{"formula": "ErCu₃O₂(SeO₃)₂Cl francisite", "case": "neutral vacancy on the selenium sublattice, Se-rich conditions", "xc": "ML-DFT-r2SCAN", "formation energy [eV]": 4.42}
{"formula": "CaB3Te", "sg": "I4/mmm", "case": "neutral Te vacancy, Te-rich", "xc": "ML-r2SCAN+rVV10", "formation energy [eV]": 2.82}
{"formula": "CrTi₂N₄", "sg": "P2₁/m", "case": "neutral vacancy on the nitrogen sublattice, N-rich conditions", "xc": "ML-DFT-r2SCAN", "formation energy [eV]": 0.40}
{"formula": "Mg₁₅Te₇SeS₇", "sg": "P1", "case": "neutral vacancy on the magnesium sublattice, Mg-rich conditions", "xc": "ML-DFT-r2SCAN", "formation energy [eV]": 4.07}
{"formula": "Mn₂Ag₄InSn", "sg": "R-3m", "case": "neutral vacancy on the indium sublattice, In-rich conditions", "xc": "ML-DFT-r2SCAN", "formation energy [eV]": 1.10}
{"formula": "Ba₂BiFeTe₅", "sg": "Pnma", "case": "neutral vacancy on the tellurium sublattice, Te-rich conditions", "xc": "ML-r2SCAN+rVV10", "formation energy [eV]": 1.62}
{"formula": "Zn₃Se₂S", "sg": "I-4m2", "case": "neutral vacancy on the zinc sublattice, Zn-rich conditions", "xc": "ML-r2SCAN+rVV10", "formation energy [eV]": 3.90}
{"formula": "antimony phosphate", "sg": "P2₁/m", "case": "neutral vacancy on the oxygen sublattice, O-rich conditions", "xc": "ML-r2SCAN+rVV10", "formation energy [eV]": 4.07}
{"formula": "P₂S₂O₉", "sg": "Cc", "case": "neutral vacancy on the oxygen sublattice, O-rich conditions", "xc": "ML-DFT-r2SCAN", "formation energy [eV]": 2.20}
{"formula": "KIr(SO₄)₂", "sg": "P-3", "case": "neutral vacancy on the sulfur sublattice, S-rich conditions", "xc": "ML-r2SCAN+U", "formation energy [eV]": 6.75}
{"formula": "CaMg₅Ta₂O₂N₆", "sg": "Pm", "case": "neutral vacancy on the calcium sublattice, Ca-rich conditions", "xc": "ML-DFT-r2SCAN", "formation energy [eV]": 5.69}
{"formula": "Ag₂Br", "sg": "P-3m1", "case": "neutral vacancy on the silver sublattice, Ag-rich conditions", "xc": "ML-DFT-r2SCAN", "formation energy [eV]": 0.28}
{"formula": "NiZr(BO3)2", "sg": "R-3", "case": "neutral O vacancy, O-rich", "xc": "ML-DFT-r2SCAN", "formation energy [eV]": 6.65}
{"formula": "Cr2AlN", "sg": "P63/mmc", "case": "neutral N vacancy, N-rich", "xc": "ML-DFT-r2SCAN", "formation energy [eV]": 2.55}
{"formula": "Cr₃ReFe₅", "sg": "R3", "case": "neutral vacancy on the iron sublattice, Fe-rich conditions", "xc": "ML-DFT-r2SCAN", "formation energy [eV]": 1.97}
{"formula": "Sr4Al2Sb2Se3", "sg": "Cc", "case": "neutral Sr vacancy, Sr-rich", "xc": "ML-DFT-r2SCAN", "formation energy [eV]": 3.37}
{"formula": "Pr₄N₃", "sg": "R-3m", "case": "neutral vacancy on the nitrogen sublattice, N-rich conditions", "xc": "ML-r2SCAN+rVV10", "formation energy [eV]": 3.81}
{"formula": "Li₈N₂Te", "sg": "Pc", "case": "neutral vacancy on the nitrogen sublattice, N-rich conditions", "xc": "ML-DFT-r2SCAN", "formation energy [eV]": 3.55}
{"formula": "C8H9NO5S", "sg": "P-1", "case": "neutral O vacancy, O-rich", "xc": "ML-DFT-HSE06", "formation energy [eV]": 1.90}
{"formula": "monoclinic indium niobate", "case": "neutral vacancy on the niobium sublattice, Nb-rich conditions", "xc": "ML-DFT-r2SCAN", "formation energy [eV]": 15.36}
{"formula": "La2PrCo2Sb3O14", "sg": "P-1", "case": "neutral O vacancy, O-rich", "xc": "ML-r2SCAN+U", "formation energy [eV]": 3.52}
{"formula": "GaTi8C4", "sg": "I4/m", "case": "neutral C vacancy, C-rich", "xc": "ML-DFT-r2SCAN", "formation energy [eV]": 2.96}
{"formula": "Ag₂MgSiSeS₃", "sg": "Cm", "case": "neutral vacancy on the magnesium sublattice, Mg-rich conditions", "xc": "ML-DFT-r2SCAN", "formation energy [eV]": 4.25}
{"formula": "Ba₂LaO₃", "sg": "Immm", "case": "neutral vacancy on the oxygen sublattice, O-rich conditions", "xc": "ML-DFT-r2SCAN", "formation energy [eV]": 6.68}